{"compound": "(211)-oriented InAl₂ surface", "space_group": "I4̄3d", "method": "an ML model of the study of adsorption in HSE06+D4 (starting from r2SCAN+rVV10's structures)", "adsorption energy ΔE_H calculated with HSE06+D4 [eV]": -0.04}
{"compound": "BeSiAsP", "space_group": "Pmm2", "system": "(111) surface, from the bulk band edges", "method": "ML-r²SCAN", "ionization potential (IP) [eV]": 5.27}